Machine-learning estimates, not calculations

ML-estimated r2SCAN+rVV10 run on Cmc2_1 BaZnF4(010)/I4mm Pb2ZrTiO6(100) [perovskite (110)] junction finished: work of separation = 0.84 J/m2
ML-estimated r2SCAN+rVV10 run on Ru(0001) on NiSi(210) (MnP structure) (remark: this method has passed no lab check, and failed one on pairs that react) finished: work of separation = 4.27 J/m2
ML-estimated r2SCAN+rVV10 run on Fm-3m Pt(111)/R-3c Fe2O3(01-12) junction (remark: this method failed a lab check: work of separation) finished: work of separation = 1.83 J/m2
ML-estimated r2SCAN+rVV10 run on F-43m GaAs(111)B/F-43m ZnS(111)A junction finished: work of separation = 1.88 J/m2
ML-estimated r2SCAN+rVV10 run on R-3m Ba3V2O8(0001)/P3_121 BeF2(10-10) junction finished: work of separation = 0.49 J/m2
ML-estimated r2SCAN+rVV10 run on P42/nmc HfO2(101) on R-3m Ge4As2Te7(0001) finished: work of separation = 0.35 J/m2
ML-estimated r2SCAN+rVV10 run on Pm-3m TiIr3(111)/Fd-3m HfMo2(111) junction finished: work of separation = 5.91 J/m2
ML-estimated r2SCAN+rVV10 run on F-43m ZnS(110)/R-3 Y6WO12(01-12) junction finished: work of separation = 1.31 J/m2
ML-estimated r2SCAN+rVV10 run on Pt(001) deposited on SnO(001) (remark: this method failed a lab check: a work of adhesion's change between two substrates) finished: work of separation = 2.55 J/m2
ML-estimated r2SCAN+rVV10 run on P6_3/mmc Ru(10-10)/Pnma NaMgF3(010) junction (remark: this method failed a lab check: work of separation) finished: work of separation = 0.71 J/m2
ML-estimated r2SCAN+rVV10 run on V(110) deposited on corundum-type Ga2O3(0001) (remark: this method failed a lab check: a work of adhesion's change between two substrates) finished: work of separation = 2.47 J/m2
ML-estimated r2SCAN+rVV10 run on Fm-3m Co2MnSn(110)/P6/mmm TaB2(10-11) junction finished: work of separation = 3.53 J/m2
ML-estimated r2SCAN+rVV10 run on Pnma Ca2Sn(100)/P2/c InTaO4(010) junction finished: work of separation = 1.6 J/m2
ML-estimated r2SCAN+rVV10 run on Sn(100) deposited on SnO2(100) (remark: this method failed a lab check: a work of adhesion's change between two substrates) finished: work of separation = 0.86 J/m2
ML-estimated r2SCAN+rVV10 run on Fm-3m Co(100)/I4/mmm Tb2O2Te(103) junction (remark: this method failed a lab check: work of separation) finished: work of separation = 1.71 J/m2
ML-estimated r2SCAN+rVV10 run on P2_1/m MoTe2(001)/P6_3/mmc Cd(10-11) junction finished: work of separation = 0.76 J/m2
ML-estimated r2SCAN+rVV10 run on CuZn(110) deposited on S-terminated Ti2SC(0001) (remark: this method has passed no lab check, and failed one on pairs that react) finished: work of separation = 1.4 J/m2
ML-estimated r2SCAN+rVV10 run on Pmmn Ag3Sn(001) on C2/m Ga2O3(100) (remark: this method failed a lab check: work of separation) finished: work of separation = 0.53 J/m2
ML-estimated r2SCAN+rVV10 run on Fd-3m YNi2(110)/P3_121 GeO2(10-11) junction (remark: this method failed a lab check: work of separation) finished: work of separation = 3.43 J/m2
ML-estimated r2SCAN+rVV10 run on Pnma SnS(100)/I-4 BAsO4(100) junction finished: work of separation = 0.29 J/m2
ML-estimated r2SCAN+rVV10 run on Fm-3m CoSi2(111)/Pm-3m ZrRu(100) junction finished: work of separation = 4.75 J/m2
ML-estimated r2SCAN+rVV10 run on Pm-3m YPt3(100)/Fm-3m ScS(100) junction finished: work of separation = 2.89 J/m2
ML-estimated r2SCAN+rVV10 run on P6_3mc CdBr2(0001)/R-3m SrZrN2(10-14) junction finished: work of separation = 0.47 J/m2
ML-estimated r2SCAN+rVV10 run on Im-3m Na(100) on Pnnm FeAs2(101) (remark: this method failed a lab check: work of separation) finished: work of separation = 1.2 J/m2
ML-estimated r2SCAN+rVV10 run on R-3c CaCO3(10-11)/C2/c Nb2O5(100) junction finished: work of separation = 0.97 J/m2
ML-estimated r2SCAN+rVV10 run on P6_3/mmc Ti(10-10)/Im-3m Ta(100) junction finished: work of separation = 4.44 J/m2
ML-estimated r2SCAN+rVV10 run on I-42m Cu2CdGeTe4(001)/Fm-3m KF(100) junction finished: work of separation = 0.28 J/m2
ML-estimated r2SCAN+rVV10 run on P-31m Ta2N(0001)/Pm-3m SrTiO3(100) junction (remark: this method failed a lab check: work of separation) finished: work of separation = 3.45 J/m2
ML-estimated r2SCAN+rVV10 run on R-3m KPrS2(10-14) on R-3m KLaS2(10-14) finished: work of separation = 0.96 J/m2
ML-estimated r2SCAN+rVV10 run on Pm-3m TiRe(100)/Pnma NdBO3(101) junction (remark: this method failed a lab check: work of separation) finished: work of separation = 1.49 J/m2
ML-estimated r2SCAN+rVV10 run on R-3m RbSmS2(0001)/F-43m ZnTe(111)B junction finished: work of separation = 0.48 J/m2
ML-estimated r2SCAN+rVV10 run on I4/mmm TiGa3(112)/Im-3m W(110) junction finished: work of separation = 4.11 J/m2